Learned estimates of DFT results for known or invented materials (not calculations):

With ML-HSE06+SOC, we obtain for the In0.1875Al0.8125As0.75P0.25/AlAs1−xPx (x = 0.25) heterojunction, coherently strained to (001)-oriented GaAs an estimated energy gap of the second layer of 1.95 eV. Calculations on the GaAs/In0.125Ga0.875As0.125Sb0.875 heterojunction, coherently strained to (001)-oriented GaAs with ML-HSE06+SOC yield an estimated energy gap of the second layer of 0.428 eV. With ML-HSE06+SOC, we obtain for the CdS/In0.6875Al0.3125As0.875Sb0.125 heterojunction, coherently strained to (001)-oriented InP an estimated energy gap of the second layer of 0.80 eV. Calculations on the HgxCd1−xTe (x = 0.6875)/MgTe heterojunction, coherently strained to (110)-oriented CdTe with ML-HSE06+SOC yield an estimated energy gap of the second layer of 2.88 eV. With ML-HSE06+SOC, we obtain for Al0.25Ga0.75N/Cd0.0625Zn0.9375O on ZnO(0001) an estimated energy gap of the second layer of 2.34 eV. With ML-HSE06+SOC, we obtain for Zn0.1875Mg0.8125Se/ZnS0.375Te0.625 on GaAs(001) an estimated energy gap of the second layer of 1.80 eV. Calculations on the Al0.875Ga0.125As0.75P0.25/Si0.6875Ge0.1875Sn0.125 heterojunction, coherently strained to (001)-oriented GaAs with ML-HSE06+SOC yield an estimated energy gap of the second layer of 0.82 eV. With ML-HSE06+SOC, we obtain for the In0.6875Ga0.3125As0.8125P0.1875/InxAl1−xP (x = 0.625) heterojunction, coherently strained to (001)-oriented InP an estimated energy gap of the second layer of 1.91 eV. Calculations on the In0.8125Al0.125Ga0.0625P/Al0.625Ga0.375As0.5Sb0.5 heterojunction, coherently strained to (110)-oriented Ge with ML-HSE06+SOC yield an estimated energy gap of the second layer of 0.97 eV. Calculations on Al0.8125Ga0.1875As0.6875P0.3125/InP on InP(001) with ML-HSE06+SOC yield an estimated energy gap of the second layer of 1.38 eV. With ML-HSE06+SOC, we obtain for the In0.75Ga0.25As0.375P0.625/GaAs heterojunction, coherently strained to (001)-oriented InP an estimated energy gap of the second layer of 0.66 eV. With ML-HSE06+SOC, we obtain for AlAs/In0.125Ga0.875As0.75P0.25 on AlP0.75Sb0.25(001) an estimated energy gap of the second layer of 1.38 eV.